Crystal, Space group, Functional, Refraction index
antifluorite Na₂Te, -, ML-DFT-HSE06, 1.98
Ni5Re2O8F2, P21/c, ML-DFT-HSE06, 2.19
CsKPuF6, P-31c, ML-r2SCAN+U and HSE06, 1.394
rhombohedral Fe₃In₄CrF₂₄, R-3, ML-r2SCAN+U and HSE06, 1.505